Wherever a method is named below, the value is a machine-learned estimate of what it would give, not a calculation or measurement. Some random noise has been added.

[surrogate r2SCAN+rVV10] The relaxed separation work (lower of the values for leaving the impurity on the film or on the substrate) for Ir(111) on Al-ended Ti3AlC2(0001) (312 MAX structure) with F at an areal density of 10.5 nm^-2 trapped beneath the film (remark: this method has passed no lab check, and failed one on pairs that react) is 3.3 J/m².
The surrogate r2SCAN result for the interfacial work of separation of tetragonal zirconia-type ZrO2(101) coated with Mo(110), with 0.40 ML of S at the boundary (remark: not checked against measurements) is 0.2 J/m².
Applied to Co(0001) bonded to X2 oxyorthosilicate-type Y2SiO5(-111) with 5.3e14 S atoms per square centimetre in between (remark: not checked against measurements), surrogate r2SCAN gives the relaxed separation energy per unit area as about 0.5 J/m2.
The surrogate r2SCAN value of the relaxed separation work (lower of the values for leaving the impurity on the film or on the substrate) for TiN(001) on OsO2(110) (rutile structure) with Cl at 0.40 monolayer coverage where the two meet (remark: not checked against measurements) is about 0.3 J/m².
Note that the surrogate r2SCAN separation energy per unit area (after relaxation, impurity kept on the side that minimizes the energy) for the Ni(111)/TaN(001) (rock salt structure) interface after the addition of 7.3 S atoms per square nanometre (remark: not checked against measurements) is about 1.44 J/m2.
